Machine-learning estimates, not calculations

Compound & Space group & System & Functional & Result \\
\hline
α-Al2O3 & R-3c & Be on Al's site next to I on O's site & ML-HSE06 & binding energy of the pair in charge state 0 1.71 eV \\
C & Fd-3m & substitutional B on the C sublattice next to a C vacancy & ML-HSE06 & binding energy (positive if they attract) (B_C(-1) + v_C(-1) → B_C–v_C(-2)) 1.28 eV \\
monoclinic ZrO2 & P21/c & extra H atom between lattice sites immediately neighbouring a single W atom replacing Zr & estimated HSE06 & defect-pair binding energy for W_Zr(+1) + H_i(-1) → W_Zr–H_i(0) 1.1 eV \\
rhombohedral LaAlO3 & - & C_La-Hf_Al complex & ML-predicted HSE06 & equilibrium binding energy at the conduction band's bottom 1.62 eV \\
tetragonal SrTiO3 & I4/mcm & La_Ti-N_O complex & surrogate HSE06 & binding energy with the Fermi level at mid-gap -0.1 eV \\
anatase TiO2 & - & nearest-neighbour pair of the Nb_Ti substitutional defect and one Na atom in place of a host Ti atom & ML-HSE06 & binding energy (positive if they attract) (Fermi level at mid-gap) 0.31 eV \\
cubic Sc2O3 & - & Ag on Sc's site next to interstitial Cu & ML-HSE06 & E_B (neutral) 5.96 eV \\
alpha-tin monoxide & - & K interstitial adjacent to the vanadium interstitial & ML-estimated HSE06 hybrid DFT & binding energy E$_{b}$ (positive = bound) for K$_\text{i}$ (q = +1) + vanadium$_\text{i}$ (q = +2) ⇌ (K$_\text{i}$-vanadium$_\text{i}$) (q = +3) -0.3 eV \\